Machine-learning estimates, not calculations

P63mc Ru7B3(0001) on P6/mmm YGa2(0001)
functional: estimated r2SCAN+rVV10
interfacial work of separation: 3.86 J/m2

cubic LaCd(111)/tetragonal Na₂HgO₂(110) junction
functional: estimated r2SCAN+rVV10
remark: this method failed a lab check: work of separation
interfacial work of separation: 2.29 J/m2

cubic SiC₂N₄(100)/tetragonal Rb₂HgO₂(001) junction
functional: estimated r2SCAN+rVV10
interfacial work of separation: 0.41 J/m2

orthorhombic RuSb₂(110)/trigonal Tm₂O₂S(0001) junction
functional: estimated r2SCAN+rVV10
interfacial work of separation: 0.66 J/m2

HfO₂(010) [Pbca]/α-CdP₂(100) junction
functional: estimated r2SCAN+rVV10
interfacial work of separation: 1.09 J/m2

tetragonal MoO₂(100)/cubic Co₂MnGa(100) junction
functional: estimated r2SCAN+rVV10
interfacial work of separation: 2.6 J/m2

hexagonal Tc(101̄1)/hexagonal ZnO(112̄0) junction
functional: estimated r2SCAN+rVV10
remark: this method failed a lab check: work of separation
interfacial work of separation: 2.41 J/m2

Sr(001) on VN(001) (rock salt structure)
functional: estimated r2SCAN+rVV10
remark: this method has passed no lab check, and failed one on pairs that react
interfacial work of separation: 1.22 J/m2